Approximate values from a learned model (not first-principles results)

ML-r2SCAN gives MnLa$_{2}$PbS$_{5}$ (I4/mcm, no. 140) a minimal lattice thermal conductivity (k$_{min}$) of 0.59 W/m-K.
ML-r2SCAN gives CdCu$_{2}$SiSe$_{2}$S$_{2}$ (Fmm2, no. 42) a minimal lattice thermal conductivity (k$_{min}$) of 0.70 W/m-K.
ML-r2SCAN gives LaCeAl2O6 (R32) a minimal lattice thermal conductivity (k$_{min}$) of 1.8 W/m-K.
ML-r2SCAN gives NiCuIn$_{3}$Cd$_{2}$Ca (P3m1, no. 156) (remark: probably metallic, and in good metals electrons carry most of the heat) a minimal lattice thermal conductivity (k$_{min}$) of 0.56 W/m-K.
ML-r2SCAN predicts that Ir$_{3}$CoY$_{2}$P$_{4}$ (P$\bar{4}$m2, no. 115) (remark: probably metallic, and in good metals electrons carry most of the heat) has a minimal lattice thermal conductivity (k$_{min}$) of 0.9 W/m-K.
ML-r2SCAN+rVV10 gives SnAg$_{2}$SrSe$_{4}$ (Pmc2$_{1}$, no. 26) a minimal lattice thermal conductivity (k$_{min}$) of 0.38 W/m-K.
ML-r2SCAN gives Pd$_{2}$Mo (C2/m, no. 12) (remark: probably metallic, and in good metals electrons carry most of the heat) a minimal lattice thermal conductivity (k$_{min}$) of 1.0 W/m-K.
ML-r2SCAN predicts that GaU$_{3}$ (Pm$\bar{3}$m, no. 221) (remark: probably metallic, and in good metals electrons carry most of the heat) has a minimal lattice thermal conductivity (k$_{min}$) of 0.56 W/m-K.
ML-r2SCAN gives PdAg$_{2}$ (Cm, no. 8) (remark: probably metallic, and in good metals electrons carry most of the heat) a minimal lattice thermal conductivity (k$_{min}$) of 0.68 W/m-K.
ML-r2SCAN gives Hg$_{3}$Cu$_{3}$BeMgF$_{16}$ (Cmc2$_{1}$, no. 36) a minimal lattice thermal conductivity (k$_{min}$) of 0.77 W/m-K.
ML-r2SCAN predicts that BaCa3Cu2O6 (Cm) has a minimal lattice thermal conductivity (k$_{min}$) of 1.3 W/m-K.
ML-r2SCAN+rVV10 predicts that Al$_{2}$SnSe$_{4}$ (P$\bar{4}$2m, no. 111) has a minimal lattice thermal conductivity (k$_{min}$) of 0.43 W/m-K.
ML-r2SCAN+rVV10 predicts that PdSc$_{4}$Se$_{3}$ (Cmmm, no. 65) (remark: probably metallic, and in good metals electrons carry most of the heat) has a minimal lattice thermal conductivity (k$_{min}$) of 0.80 W/m-K.
ML-r2SCAN predicts that RbScCr2O8 (P21/c) has a minimal lattice thermal conductivity (k$_{min}$) of 0.71 W/m-K.
ML-r2SCAN+rVV10 gives Ti7H5Se2Br (P-42m) (remark: probably metallic, and in good metals electrons carry most of the heat) a minimal lattice thermal conductivity (k$_{min}$) of 1.1 W/m-K.
ML-r2SCAN+U predicts that WAs$_{4}$O$_{12}$ (P$\bar{1}$, no. 2) has a minimal lattice thermal conductivity (k$_{min}$) of 1.0 W/m-K.
ML-r2SCAN gives AuRh$_{4}$Sr$_{2}$Sb$_{3}$ (P$\bar{4}$m2, no. 115) (remark: probably metallic, and in good metals electrons carry most of the heat) a minimal lattice thermal conductivity (k$_{min}$) of 0.54 W/m-K.
ML-r2SCAN predicts that NiN$_{2}$ (Pa$\bar{3}$, no. 205) (remark: probably metallic, and in good metals electrons carry most of the heat) has a minimal lattice thermal conductivity (k$_{min}$) of 2.3 W/m-K.
ML-r2SCAN gives Y$_{2}$SrGeN$_{4}$ (Cmcm, no. 63) a minimal lattice thermal conductivity (k$_{min}$) of 1.4 W/m-K.
ML-r2SCAN+U predicts that Gd(PO4)F (C2/c) has a minimal lattice thermal conductivity (k$_{min}$) of 1.0 W/m-K.
ML-r2SCAN gives Rh$_{7}$Co$_{7}$Al$_{2}$ (R$\bar{3}$, no. 148) (remark: probably metallic, and in good metals electrons carry most of the heat) a minimal lattice thermal conductivity (k$_{min}$) of 1.2 W/m-K.
ML-r2SCAN+rVV10 gives Ba$_{3}$SeS$_{2}$ (P$\bar{3}$m1, no. 164) a minimal lattice thermal conductivity (k$_{min}$) of 0.48 W/m-K.
ML-r2SCAN predicts that CeAsO$_{4}$Br (Pnma, no. 62) has a minimal lattice thermal conductivity (k$_{min}$) of 0.78 W/m-K.
ML-r2SCAN predicts that AuNi$_{3}$Zn$_{4}$Al$_{3}$Hf (Pmmm, no. 47) (remark: probably metallic, and in good metals electrons carry most of the heat) has a minimal lattice thermal conductivity (k$_{min}$) of 1.0 W/m-K.